Estimated by a model fitted to DFT

Crystal	Theory	Remark	Work of separation [J/m²]
orthorhombic ZnGeN₂(010) covered by fcc Cu(110)	estimated r2SCAN+rVV10	this method failed a lab check: work of separation	2.1
Cmcm ZrSi(001) on Fm-3m Pt(111)	estimated r2SCAN+rVV10	-	4.6
I4/mcm RbN3(112) on Pnma AlO2H(100)	estimated r2SCAN+rVV10	-	0.4
MoSi2-type OsAl₂(101) covered by B2 ErMg(111)	estimated r2SCAN+rVV10	this method failed a lab check: work of separation	3.2
orthorhombic CaTiO₃(010) covered by cubic Cu₃NbS₄(100)	estimated r2SCAN+rVV10	-	1
R-3c LaAlO3(10-11) on P212121 GeF2(101)	estimated r2SCAN+rVV10	-	1.3
Im-3m Cr(110) on P42/mnm CrO2(110)	estimated r2SCAN+rVV10	-	3
R-3m RbHoS2(0001) on P63mc CuI(10-10)	estimated r2SCAN+rVV10	-	0.3
monoclinic Cu₂SiS₃(010) covered by cubic Nb₃Al₂C(110)	estimated r2SCAN+rVV10	this method failed a lab check: work of separation	2.1
L12 Ni₃Si(110) covered by body-centered tetragonal In(110)	estimated r2SCAN+rVV10	-	3.2
R-3c Al2O3(0001) on P21 Te2O5(100)	estimated r2SCAN+rVV10	-	1.4
CuPd(110) on TaN-ended Ta2N(10−11) (ε-Fe2N structure)	estimated r2SCAN+rVV10	this method has passed no lab check, and failed one on pairs that react	3.2
I-42d MgGeP2(001) on P4/nmm PrSF(001)	estimated r2SCAN+rVV10	-	0.9
tetragonal AuI(001) covered by cubic SrTiO₃(110)	estimated r2SCAN+rVV10	-	0.2
TaN-terminated ε-TaN-structured TaN(0001)/Pb(111) interface	estimated r2SCAN+rVV10	this method has passed no lab check, and failed one on pairs that react	1.1
Pm-3m ThRh3(100) on P63/mmc Co(10-10)	estimated r2SCAN+rVV10	-	4
monoclinic ZrO₂(110) covered by hexagonal PdTe(101̄1)	estimated r2SCAN+rVV10	this method failed a lab check: work of separation	0.7
hexagonal ZnO(101̄0) covered by tetragonal RbAlF₄(100)	estimated r2SCAN+rVV10	-	0.8
hexagonal C(0001) covered by tetragonal BaNb₄O₆(100)	estimated r2SCAN+rVV10	-	0.9
P-6m2 TaN(11-20) on Pnma PdGe(101)	estimated r2SCAN+rVV10	-	2.8
SiO₂(001) [P4₁2₁2] covered by hexagonal BaAgSb(101̄0)	estimated r2SCAN+rVV10	-	1.5
Cmcm CaSO4(001) on R-3m Cs2O(0001)	estimated r2SCAN+rVV10	-	0.3
cubic CoGa(110) covered by orthorhombic V₂C(110)	estimated r2SCAN+rVV10	-	4.3
D022 NbGa₃(112) covered by fcc Cu(100)	estimated r2SCAN+rVV10	-	3
tetragonal HfO₂(001) covered by fcc Cu(110)	estimated r2SCAN+rVV10	this method failed a lab check: work of separation	1.2
cubic K₂SiF₆(111) covered by L21 Co₂FeAl(100)	estimated r2SCAN+rVV10	this method failed a lab check: work of separation	0.3
tetragonal ZnF₂(100) covered by columbite CaNb₂O₆(100)	estimated r2SCAN+rVV10	-	0.7
hexagonal Pd₂Ge(112̄1) covered by hexagonal MoC(112̄0)	estimated r2SCAN+rVV10	-	3.2
cubic LaP(100) covered by tetragonal Pb₂ZrTiO₆(100) [perovskite (110)]	estimated r2SCAN+rVV10	-	1.1
rhombohedral HgIn(011̄2) covered by tetragonal Ta₅Ge₃(110)	estimated r2SCAN+rVV10	-	2.3
I4/mcm Nb5Si3(101) on P6/mmm HfB2(11-20)	estimated r2SCAN+rVV10	-	4.4
hexagonal PtSb(101̄0) covered by hexagonal Tc(0001)	estimated r2SCAN+rVV10	-	2.4